Task: estimate the ML-r2SCAN+rVV10 with HSE06 band edges result for barium sulfide (100) (Fm3̄m) deposited on cesium dichloroiodide (123̄2) (R3̄m).
Answer: E_v(BaS) - E_v(CsICl₂) 1.86 eV